Crystal  Symmetry  Theory  Result
GeTe2  P-3m1  ML-r2SCAN+rVV10  mean linear thermal expansion at 300 K 17.9 ppm/K
RhZr  P4/n  ML-r2SCAN, quasi-harmonic to first order  mean linear thermal expansion at 300 K by r2SCAN 8.2 10⁻⁶/K
trivanadium tetrasulfide (V3S4)  #12  ML-DFT (r2SCAN)  mean linear thermal expansion at 300 K 10.6 ppm/K
AgCu7  #65  ML-r2SCAN, quasi-harmonic to first order  mean linear thermal expansion at 300 K by r2SCAN 16.1 10⁻⁶/K